ML estimates for real and hypothetical materials (not first-principles results):

Ca2MgHg3O6 (P63/mcm) was studied in ML-HSE06 hybrid DFT, where its estimated band gap equals 3.46 eV. CsMnVCl₆ (C2, no. 5) was studied in ML-HSE06 hybrid DFT, where its estimated band gap equals 2.75 eV. Within ML-HSE06 hybrid DFT, Ag₃AuTeS (I2₁3, no. 199) is found to have an estimated band gap of 0.77 eV. Within ML-HSE06 hybrid DFT, ordered Hg₀.₅Cd₀.₅S (R3m, no. 160) is found to have an estimated band gap of 1.08 eV. Y₁₆Si₂Te₆Se₃S₃ (R3̄m, no. 166) was studied in ML-HSE06 hybrid DFT, where its estimated band gap equals 0.00 eV. Within ML-HSE06 hybrid DFT, Te₉SN₆O₂ (P4/nmm, no. 129) is found to have an estimated band gap of 0.09 eV. Cs2La3Y3S14 (P21/m) was studied in ML-DD-RSH-CAM with spin-orbit coupling, where its estimated band gap equals 2.59 eV. SrCa(SO₄)₂ (P3̄m1, no. 164) was studied in ML-HSE06 hybrid DFT, where its estimated band gap equals 7.22 eV.